Machine-learning estimates, not calculations

| formula | theory | remark | separation work [J m⁻²] |
|---|---|---|---|
| Fm-3m Ag(110)/Fm-3m CdF2(111) | ML-r2SCAN+rVV10 | this method failed a lab check: work of separation | 0.73 |
| Fm-3m SrTe(100)/Pca2_1 ZrO2(100) | ML-r2SCAN+rVV10 | - | 0.63 |